ML estimates for real and hypothetical materials (not first-principles results):

With ML-DFT (r2SCAN), we obtain for Sc₂NiPtBi₂ (Pm) an energy separation between the two highest valence bands of 0.00 eV. Calculations on K2TlGaSn4 (Cc) with ML-r2SCAN+rVV10 yield an energy separation between the two highest valence bands of 0.18 eV. Calculations on Ba₃HfF₁₀ (Cmcm) with ML-DFT (r2SCAN) yield an energy separation between the two highest valence bands of 0.00 eV. With ML-DFT (r2SCAN), we obtain for NaSc₃F₁₀ (P1̄) an energy separation between the two highest valence bands of 0.01 eV. Calculations on Ag2AlGaS4 (P4/m) with ML-DFT (r2SCAN) yield an energy separation between the two highest valence bands of 0.12 eV. With ML-r2SCAN+rVV10, we obtain for Cs₆CdCl₈ (Fm3̄m) an energy separation between the two highest valence bands of 0.00 eV. With ML-r2SCAN+rVV10, we obtain for GaC₃NH₅Pt (P2₁/m) an energy separation between the two highest valence bands of 0.10 eV. With ML-DFT (r2SCAN), we obtain for V₇Zn₁₄Ga₈RuO₄₆ (P1̄) an energy separation between the two highest valence bands of 0.07 eV.